Surrogate-model predictions

| compound | space group | system | theory | remark | result |
|---|---|---|---|---|---|
| BeO | P63mc | +1 state of interstitial I, wurtzite | ML-estimated r2SCAN | - | migration barrier 2.03 eV |
| GaAs | - | Ta_Ga bound to a nearest-neighbour Ga vacancy with charge -2, zinc-blende | ML-predicted HSE06 | - | energy barrier for diffusion (excluding formation) 2.09 eV |
| crystalline InGaZnO4, with Ga and Zn ordered in rows | - | complex of a single B atom replacing Zn and Fe at a site normally held by Ga at nearest-neighbour separation | ML-predicted HSE06 | - | E_B (neutral) 0.79 eV |
| zinc-blende BAs | - | interstitial H atom with Ga at a site normally held by As as its nearest neighbour | estimated HSE06 | shallow levels aren't counted | ε(0/-1) above the valence band maximum 0.57 eV |
| wurtzite GaN | - | Cl at an interstitial site in the first coordination shell of substitutional Be on the Ga site | ML-predicted HSE06 | - | energy gain upon Be_Ga(-1) + Cl_i(+1) → Be_Ga–Cl_i(0) 1.74 eV |
| zinc-blende GaP | F-43m | single H interstitial as a nearest neighbour of the K interstitial | estimated HSE06 | - | stabilization energy of the pair in H_i(-1) + K_i(+1) → H_i–K_i(0) 0.82 eV |
| hafnon, HfSiO4 | - | Be atom occupying a Si site next to F on the O site | ML-HSE06 | - | energy gain upon Be_Si(-2) + F_O(-1) → Be_Si–F_O(-3) -0.8 eV |
| theta-Al2O3 | - | complex of a single Ba atom replacing Al and Mg substituting for Al at nearest-neighbour separation | surrogate HSE06 | - | binding energy (positive if they attract) (Ba_Al(+1) + Mg_Al(+1) → Ba_Al–Mg_Al(+2)) 0.81 eV |
| wurtzite AlN | - | nearest-neighbour configuration of Mn substituting for Al and a single Mn atom replacing Al | ML-estimated HSE06 | shallow levels aren't counted | CBM-referenced depth of ε(-1/-2) 2.54 eV |
| bulk 2H-MoS2 | - | 1NN complex of a single Ca atom replacing Mo with one Al atom in place of a host Mo atom | surrogate HSE06 | shallow levels aren't counted | ε(-1/-2) above the valence band maximum 0.57 eV |
| hexagonal La2O3 | P-3m1 | Fe on La's site next to interstitial Mn | ML-HSE06 | - | complex binding energy, Fe_La(-1) + Mn_i(-1) → Fe_La–Mn_i(-2) 1.07 eV |
| periclase (MgO) | - | complex of a N_O substitution and interstitial chlorine | ML-estimated HSE06 | - | fixed-charge binding energy (q = -1) 0.47 eV |
| In0.5Ga0.5As, with In and Ga in alternate (001) planes (the real alloy is mostly random) | - | nickel atom at an interstitial site beside tantalum substituting for gallium | ML-estimated HSE06 | - | energy lowering upon pairing, Ta_Ga(+2) + Ni_i(0) → Ta_Ga–Ni_i(+2) 0.12 eV |
| C | Fd-3m | vacancy-mediated strontium diffusion, diamond-cubic, on C's site, paired with a vacancy of C, charge -4 | ML-predicted HSE06 | - | migration barrier 8.12 eV |
| TiO2 | - | -1 state of H in interstitial configuration, anatase | ML-estimated HSE06 | - | migration barrier 0.68 eV |
| zinc-blende InP | - | C_In-Mg_In pair | surrogate HSE06 | - | binding energy (positive if they attract) (Fermi level at mid-gap) 0.41 eV |
| 4H-SiC | - | O occupying one Si site and the K interstitial side by side | estimated HSE06 | - | binding energy (positive if they attract) (between neutral defects) 2.19 eV |
| zircon-type ZrSiO4 | - | nearest-neighbour configuration of a single B atom replacing Si and a single N interstitial | ML-estimated HSE06 | - | neutral complex dissociation energy 3.06 eV |
| rutile germania | - | Ba substituting for Ge adjacent to an interstitial vanadium atom | estimated HSE | - | association energy (neutral pair from neutral constituents, positive means attraction) 5.54 eV |
| BN | F-43m | As on B's site next to In on B's site | estimated HSE06 | - | binding energy in the neutral charge state 0.11 eV |
| β-Si3N4 | - | Ta on the Si sublattice paired with Mg at a site normally held by Si at nearest-neighbour distance | surrogate HSE06 | - | energy gain upon Mg_Si(-2) + Ta_Si(+1) → Mg_Si–Ta_Si(-1) 1.42 eV |
| α-quartz SiO2 | P3221 | Be on Si's site next to C on Si's site | ML-estimated HSE06 | shallow levels aren't counted | (+1/0) level measured from the valence band maximum 0.98 eV |
| monoclinic HfO2 | P21/c | complex of an empty Hf lattice site and the Li_Hf substitutional defect at nearest-neighbour separation | ML-HSE06 | - | energy gain upon Li_Hf(-3) + v_Hf(-4) → Li_Hf–v_Hf(-7) -1.6 eV |
| fluorite CeO2 | - | substitutional sodium on the cerium sublattice paired with a scandium atom occupying a cerium site | ML-estimated HSE06 | - | binding energy of the complex formed via Na_Ce(0) + Sc_Ce(-1) → Na_Ce–Sc_Ce(-1) 0.83 eV |